Task: estimate the ML-r2SCAN+rVV10 and r2SCAN result for BaSrCa2Sb2O (I4mm).
Answer: peak electromechanical coupling k² of the shear thickness mode 4 %

Q: What does ML-r2SCAN meta-GGA give for CaZr9Ga3 (C2/m)?
A: The product of resistivity and electron mean free path along the most favourable axis is 19 ×10⁻¹⁶ Ω m².

Task: estimate the ML-r2SCAN meta-GGA result for Cr$_3$Ga$_3$Si$_3$Ni$_3$Rh$_8$ (#6).
Answer: spin polarization of the current 4 %

Q: What does ML-r2SCAN meta-GGA give for a neutral Al vacancy in Zn3Al4O9 (P-1) (Al-rich)?
A: The formation energy without structural relaxation is 14 eV.

Q: What does ML-r2SCAN shifted to the HSE06 gap give for RbSrBiB$_2$O$_6$ (#2)?
A: The Abbe's number is 34.

Q: What does ML-r2SCAN+U give for ErUO$_4$ (#74)?
A: The phonon band center is 314 cm^-1.

Task: estimate the ML-r2SCAN+rVV10 result for V₂CuAgTe₂Se₂ (P2₁/c).
Answer: Debye temperature (Θ$_D$) 211 K

Task: estimate the ML-r2SCAN with HSE06 band edges result for a sulfur atom occupying a fluorine lattice site ($\mathrm{S_{F}}$) in RaGeF$_6$ (#166) (at the defect's most favorable μ limit) (remark: further charges may be stable).
Answer: formation energy at the VBM for charge state 0 2.4 eV